Surrogate-model predictions for materials that may not exist (not first-principles results)

Within ML-r²SCAN+rVV10 with HSE06 band edges, a film of tetragonal MoO2(100) on BaWO4(001) (remark: this method failed a lab check) is found to have an electron barrier of 3.06 eV.
a film of La2BiO2(101) on ZrSe3(001) was studied in ML-r²SCAN+rVV10 with HSE06 band edges (remark: this method failed a lab check), where its electron barrier equals 0.26 eV.
a film of Pt2Si(112) on RbLuO2(0001) was studied in ML-r²SCAN+rVV10 with HSE06 band edges (remark: this method failed a lab check), where its electron barrier equals 4.35 eV.
Within ML-r²SCAN+rVV10 with HSE06 band edges, a film of hexagonal NbN(10-11) on La2Si2O7(011) (remark: this method failed a lab check) is found to have an electron barrier of 2.10 eV.
Within ML-r²SCAN+rVV10 with HSE06 band edges, a film of YZn(111) on MgO2H2(0001) (remark: this method failed a lab check) is found to have an electron barrier of 1.15 eV.
a film of MoP(10-10) on MgO(100) was studied in ML-r²SCAN+rVV10 with HSE06 band edges (remark: this method failed a lab check), where its electron barrier equals 4.78 eV.
Fm-3m Pt(100) on P-4m2 HgCdTe2(001) [zincblende (100)] was studied in ML-r²SCAN+rVV10 with HSE06 band edges (remark: this method failed a lab check), where its electron barrier equals -0.18 eV.
Within ML-r²SCAN+rVV10 with HSE06 band edges, a film of Mo2N(001) on BeO(11-20), lattice match 4 (remark: this method failed a lab check) is found to have an electron barrier of 4.70 eV.
a film of FeCo(110) on SrMg2Sb2(0001) was studied in ML-r²SCAN+rVV10 with HSE06 band edges (remark: this method failed a lab check), where its electron barrier equals 0.34 eV.
Fm-3m Ir(111) on Fm-3m Rb2Se(111) was studied in ML-r²SCAN+rVV10 with HSE06 band edges (remark: this method failed a lab check), where its electron barrier equals 1.69 eV.
Fm-3m LaH2(110) on P-4m2 AlGaAs2(100) [zincblende (110)] was studied in ML-r²SCAN+rVV10 with HSE06 band edges (remark: this method failed a lab check), where its electron barrier equals 0.67 eV.
Within ML-r²SCAN+rVV10 with HSE06 band edges, a film of Ti5Si3(10-10) on hexagonal GaN(11-20) (remark: this method failed a lab check) is found to have an electron barrier of 0.86 eV.